Machine-learning estimates, not calculations

ferroelectric orthorhombic HfO2, complex of Cu replacing a Hf atom and a Sc atom occupying a Hf site; ML-predicted HSE06 (remark: shallow levels aren't counted); +2/+1 level relative to the VBM 0.47 eV
SiC [F-43m], interstitial Hf atom [+2], 3C; ML-r2SCAN; migration energy 2.05 eV